| crystal | space group | functional | interband ε2 at 5 eV |
|---|---|---|---|
| Mg5ZrPd6 | Cmmm, orthorhombic | ML-DFT (r2SCAN) | 5.47 |
| MgRu5Al6 | Immm, orthorhombic | ML-DFT (r2SCAN) | 6.81 |
| SrAg2 | P6/mmm, hexagonal | ML-DFT (r2SCAN) | 2.90 |
| Dy6Zr4Cd10CuAu | P4mm, tetragonal | ML-DFT (r2SCAN) | 6.65 |